# Output of a DFT surrogate for materials that may not exist (not simulated directly)

With ML-r²SCAN, quasi-harmonic to first order, we obtain for nickel copper carbide (Ni₂CuC₂) (#127) an average linear CTE at 300 K (r2SCAN) of 9.7 ppm/°C.

Calculations on Ge₆Te₃S₈ (#62) with ML-r²SCAN+rVV10 yield an αV/3 at 300 K of 14.7 ppm/°C.

With ML-r²SCAN, quasi-harmonic to first order, we obtain for intermetallic BaMg₂ (#227) an average linear CTE at 300 K (r2SCAN) of 21.3 ppm/°C.

Calculations on intermetallic Ba₃Mg₂Ga₄ (#12) with ML-r²SCAN, quasi-harmonic to first order yield an average linear CTE at 300 K (r2SCAN) of 17.9 ppm/°C.

Calculations on Ta₅Fe₅Co₆Ir₂Rh₆ (#25) with ML-r²SCAN, quasi-harmonic to first order yield an average linear CTE at 300 K (r2SCAN) of 8.2 ppm/°C.

Calculations on Cu3Pd3S8 (R-3m) with ML-DFT (r2SCAN) yield an αV/3 at 300 K of 9.7 ppm/°C.

With ML-DFT (r2SCAN), we obtain for copper magnesium indium sulfide (Cu₂MgIn₂S₅) (#122) an αV/3 at 300 K of 8.0 ppm/°C.

Calculations on AsF₅ (#87) with ML-r²SCAN+rVV10 yield an αV/3 at 300 K of 32.1 ppm/°C.